Predictions of a model fitted to DFT for real and hypothetical materials.

When CsAlSi3P4(10-1) surface in P2_1/m (from the bulk band edges) is calculated with ML-HSE06 hybrid DFT, the ionization potential is 4.2 eV.
When Cs4NiPtAs4(100) surface in Amm2 (from the bulk band edges) is calculated with ML-r2SCAN meta-GGA, the ionization potential is 1.8 eV.
We ran ML-r2SCAN meta-GGA on Y2BiScO6(10-11) surface in R-3 (from the bulk band edges) and found that its ionization potential is 4.6 eV.
We ran ML-r2SCAN meta-GGA on GdGa2YO6(110) surface in C2/c (from the bulk band edges) and found that its ionization potential is 6.7 eV.
When LaGdCl6(3-1-21) surface in R3 (from the bulk band edges) is calculated with ML-r2SCAN meta-GGA, the ionization potential is 8.3 eV.
When C12H36ZnBiI12N4(001) surface in P-1 (from the bulk band edges) is calculated with ML-HSE06 hybrid DFT, the ionization potential is 5.9 eV.
We ran ML-r2SCAN meta-GGA on AgZn2AlTe4(102) surface in I-42m (from the bulk band edges) and found that its ionization potential is 5.3 eV.
We ran ML-HSE06 hybrid DFT on Sr7Dy3Y3HgTe16(130) surface in Cmcm (from the bulk band edges) (remark: 4f levels left out) and found that its ionization potential is 4.3 eV.